A fitted model's guesses for materials that may not exist (not calculations)

[ML-r²SCAN] Li2TiS3 in C2/m: shear modulus = 39 GPa
[ML-r²SCAN] Ta2ScC2 in C2/m: shear modulus = 129 GPa
[ML-r2SCAN+rVV10] C10H10N4O8U in P-1: shear modulus = 9 GPa
[ML-r²SCAN] SrCuScS3 in P21/m: shear modulus = 36 GPa